ML-r2SCAN gives Zr4Nd2Se3S3 in C2/c, #15 a volume of 21.4 Å³/atom.
ML-r2SCAN gives In3NiCu4Te8 in P-4, #81 a volume of 28.7 Å³/atom.
ML-r2SCAN+rVV10 gives C26H22Ag2F14O4Al2 in P-1, #2 a volume of 10.20 Å³/atom.
ML-r2SCAN predicts that Pd4Sn2CuCa2Ba4 in P2/m, #10 has a volume of 29.7 Å³/atom.